Machine-learning estimates, not calculations

ML-HSE06 run on 4H-SiC, Sb on Si's site next to interstitial K finished: binding energy for all-neutral constituents = 0.09 eV
surrogate HSE06 run on monoclinic HfO2 [P21/c], W on the Hf site next to W substituting for Hf (remark: shallow levels aren't counted) finished: transition level above valence band (+3/+2) = 2.56 eV